{"formula": "monoclinic ZrSe₃(101)/cubic Fe(100) interface", "xc": "ML-r²SCAN+rVV10", "remark": "this method failed a lab check", "work per unit area to separate the interface into two free surfaces [J m-2]": 2.23}
{"formula": "orthorhombic Rb₂P₃(111)/rhombohedral BiFeO₃(11-20) interface", "xc": "ML-r²SCAN+rVV10", "remark": "this method failed a lab check", "work per unit area to separate the interface into two free surfaces [J m-2]": 0.68}
{"formula": "R3m BaTiO3(11-20) on P4mm BaTiO3(210)", "xc": "ML-r²SCAN+rVV10", "remark": "this method failed a lab check", "work per unit area to separate the interface into two free surfaces [J m-2]": 2.43}
{"formula": "tetragonal TeO₂(100)/orthorhombic AlInN₂(100) [wurtzite (11-20)] interface", "xc": "ML-r²SCAN+rVV10", "remark": "this method failed a lab check", "work per unit area to separate the interface into two free surfaces [J m-2]": 1.52}